Machine-learned estimates follow: all values approximate what the named method would give, and none is a calculation or measurement. Some random noise has been added.

At the ML-DFT-HSE06 level, the binding energy (positive if they attract) (between neutral defects) for the (Co<sub>Ge</sub> + Fe<sub>Ge</sub>) complex in diamond-cubic Ge (Fd-3m) is 0.49 eV.
Checked the ML-r²SCAN+rVV10 relaxed work of separation (cost per unit area of detaching the film, with the impurity on the more favourable face) for the CuAu(101)/Ni₂Si(210) junction incorporating B at a dose of 6.4e14 cm^-2 (remark: this method has passed no lab check, and failed one on pairs that react) and got 2.9 J/m².
ML-DFT-r2SCAN predicts the solute segregation energy (energy with the dopant at its preferred interface site less that with it in the semiconductor) for a single Fe interstitial at the interface that SiGe(110) forms with Re (remark: an idealized interface) to be -2.0 eV.
We report the ML-r²SCAN+rVV10 relaxed work of separation for Cu₃Au(111) deposited over a sheet density of 4.0e14 Mg atoms per cm² on Al-terminated Ti₂AlN(0001) (remark: this method has passed no lab check, and failed one on pairs that react) as 2.8 J/m².
[ML-DFT-HSE06] The binding energy E_b (neutral defects, isolated defects minus complex) for Au on Ga's site next to Ru on Ga's site in zinc-blende GaAs (F-43m) is 0.18 eV.
Next is Cu(111) bonded to TiN(001) with 4.2e14 atoms/cm² of Cl in between (remark: this method has passed no lab check, and failed one on pairs that react), where ML-r²SCAN+rVV10 puts the impurity-modified work of separation at 0.8 J/m².
The ML-DFT-r2SCAN prediction for the work of separation (relaxed, with the impurity staying on whichever surface gives the lower energy) of an interface holding B at a coverage of 2.29 ML between Bi(0001) and Ti-terminated Ti₂AlN(0001) (remark: not checked against measurements) is 1.1 J/m².
This section concerns V(O)-Co(i) in quartz-type germanium oxide, whose E_bind for neutral pair from neutral constituents (energy cost of separating the pair) in ML-DFT-HSE06 is 2.63 eV.
Based on ML-DFT-r2SCAN, the interfacial segregation energy (energy at the preferred interface site, taking the semiconductor interior as zero) for the vanadium interstitial placed at the NiSi₂-on-SiGe(001) interface (remark: an idealized interface) is estimated at -2.93 eV.
In the case of the PtAl₂/Si(110) interface with an interstitial Cr atom (remark: an idealized interface), the segregation energy (negative when the best interface site is more stable than a site inside the semiconductor) from ML-DFT-r2SCAN is -1.96 eV.
